Machine-learning estimates for possibly hypothetical materials

crystal, space group, system, functional, remark, result
Ba3RhO6, C2/m, -, ML-r²SCAN, -, electron effective mass m* 1.5 m0
C6H8BKN4, Cmc21, -, ML-r2SCAN+rVV10, -, shear modulus 6 GPa
La₃Y₂Al₃O₁₂, P2₁, -, ML-r²SCAN, -, mh* 6 m0
amorphous (TiO₂)₀.₇₀₁(Sc₂O₃)₀.₂₉₉, -, -, ML-r2SCAN with HSE06's shift, a learned potential made the glass; this method failed a lab check, predicted Tauc-plot optical bandgap 4.3 eV
amorphous Hf₀.₄Sr₀.₃₅Mg₀.₂₅O₁.₁₂₅N₀.₁₈₃, -, -, ML-r2SCAN with HSE06's shift, a learned potential made the glass; this method failed a lab check, predicted Tauc-plot optical bandgap 4.0 eV
amorphous Mg₀.₈₂Si₀.₁₈O₀.₆₀₂N₀.₃₈₅, -, -, an ML model of a learned potential, -, mass density 2.9 g/cm3
KTl(SeH)₂, I4/m, for T = 300 K, ML-r²SCAN, -, isotopically pure lattice thermal conductivity 0.5 W/m·K
"Zn₀.₆₈₇₅Mg₀.₃₁₂₅O/Al₀.₆₂₅In₀.₃₇₅N heterojunction, coherently strained to (0001)-oriented GaN", -, -, ML-HSE06 + SOC, this method failed a lab check, VBO (Mg₀.₃₁₂₅Zn₀.₆₈₇₅O relative to In₀.₃₇₅Al₀.₆₂₅N) -0.2 eV
Rb₂Cu₂SnTe₄, Fmm2, -, "ML-HSE06 with spin-orbit coupling where it matters, averaged at 300 K, over all directions", -, average hole effective mass (HSE06) 0.6 m0
SrAu₂Si, Cmcm, -, ML-r²SCAN, -, shear modulus 25 GPa
LiSr₂BiSe, P2₁/m, -, ML-r²SCAN, -, optical dielectric constant calculated with r2SCAN 7.3
Ni₂Pd₄PtMg(100) surface, P4/mmm, -, ML-r²SCAN, -, WF 4.6 eV
amorphous Hf₀.₉Ba₀.₁O₀.₇₄₂N₀.₇₇₂, -, -, ML-r2SCAN+rVV10, a learned potential made the glass, formation energy E_f -2.6 eV atom⁻¹
Ca₂NiMoO₆, I4/m, -, ML-r2SCAN+U, -, electron effective mass m* 3 m0
Li₂LuIO₆, R3̄, -, ML-r²SCAN, -, electron effective mass m* 0.7 m0
single-layer BiOI in contact with Pt (111), -, -, ML-r2SCAN+rVV10 with HSE06 band edges, this method failed a lab check, n-type Schottky barrier height -0.1 eV